Estimates, from a fitted model

Columns: ML-estimated volume resistivity [μΩ-cm]; ML-estimated hardness [HV]
AgV2S4 is 618 290
Eu2B3Ir is 253 900
InPt2 is 59 450
Mo4Nd2Mn3Si3 is 163 784
FeH2 is 47.8 420
Mg0.4Sc0.6 is 48.6 150
PrB5 (P21/m) is 19.2 2500
Ca2Zn3Cu9As6.3Ni0.7 is 69 350